Surrogate-model predictions for real and hypothetical materials (not calculations):

[ML-r2SCAN] Au3GaIn16Mg4 (No. 12): σ_abs/V for a small spherical nanoparticle in water at λ = 400–700 nm = 6.8 μm²/μm³
[ML-r2SCAN] Pd3TaHf4 (No. 123): σ_abs/V for a small spherical nanoparticle in water at λ = 400–700 nm = 23 μm²/μm³
[ML-r2SCAN] Rh2Au4AgCa (No. 166): σ_abs/V for a small spherical nanoparticle in water at λ = 400–700 nm = 18 μm²/μm³
[ML-r2SCAN] Ga2AuCo8 (No. 12): σ_abs/V for a small spherical nanoparticle in water at λ = 400–700 nm = 17 μm²/μm³